Surrogate-model predictions

When the NbC(100) [Fm3̄m]/TiRu(111) [Pm3̄m] interface is calculated with surrogate r²SCAN+rVV10, the interface separation energy is 3.32 J/m2.

When the LuS(100) [Fm3̄m]/PbClF(001) [P4/nmm] interface is calculated with surrogate r²SCAN+rVV10 (remark: this method failed a lab check: work of separation), the interface separation energy is 0.61 J/m2.

When the YFeO₃(001) [Pnma]/Si₃N₄(101̄0) [P31c] interface is calculated with surrogate r²SCAN+rVV10, the interface separation energy is 4.63 J/m2.

When Fd-3m HfW2(111) on Im-3m Nb(110) is calculated with surrogate r²SCAN+rVV10, the interface separation energy is 5.75 J/m2.

We ran surrogate r²SCAN+rVV10 on the MgAg(110) [Pm3̄m]/BiInO₃(100) [Pna2₁] interface (remark: this method failed a lab check: work of separation) and found that its interface separation energy is 1.67 J/m2.

When the CuAl(001) [C2/m]/LaLuO₃(100) [Pnma] interface is calculated with surrogate r²SCAN+rVV10 (remark: this method failed a lab check: work of separation), the interface separation energy is 1.5 J/m2.

We ran surrogate r²SCAN+rVV10 on the CaAl₄O₇(100) [C2/c]/ZnSiO₃(100) [C2/c] interface and found that its interface separation energy is 1.63 J/m2.

We ran surrogate r²SCAN+rVV10 on the ZrPtGe(001) [Pnma]/TiAl(001) [P4/mmm] interface and found that its interface separation energy is 4.37 J/m2.

When the HfC(100) [Fm3̄m]/Mo₂B(211) [I4/mcm] interface is calculated with surrogate r²SCAN+rVV10, the interface separation energy is 3.44 J/m2.

When the Na(100) [Im3̄m]/Ni₃Ge(111) [Pm3̄m] interface is calculated with surrogate r²SCAN+rVV10, the interface separation energy is 1.42 J/m2.

We ran surrogate r²SCAN+rVV10 on the Nb(110) [Im3̄m]/Ba₂Bi₂O₅(011) [P2₁/c] interface (remark: this method failed a lab check: work of separation) and found that its interface separation energy is 2.5 J/m2.

When Immm Nb3B4(001) on I-42m V3S(110) is calculated with surrogate r²SCAN+rVV10, the interface separation energy is 4.94 J/m2.

We ran surrogate r²SCAN+rVV10 on the Co₂FeAl(110) [Fm3̄m]/Ir₃Si(110) [I4/mcm] interface and found that its interface separation energy is 4.92 J/m2.

We ran surrogate r²SCAN+rVV10 on the MnAs(101̄1) [P6₃/mmc]/Nb₃B₂(111) [P4/mbm] interface and found that its interface separation energy is 3.26 J/m2.

We ran surrogate r²SCAN+rVV10 on the LaSe(100) [Fm3̄m]/AlB₂(101̄2) [P6/mmm] interface and found that its interface separation energy is 1.99 J/m2.

We ran surrogate r²SCAN+rVV10 on a Re(0001) coating on LiGaO₂(010) (remark: this method failed a lab check: a work of adhesion's change between two substrates) and found that its work of interfacial separation per unit area is 1.61 J/m2.

We ran surrogate r²SCAN+rVV10 on the Pt₂Si(101) [I4/mmm]/TiRe(110) [Pm3̄m] interface and found that its interface separation energy is 4.08 J/m2.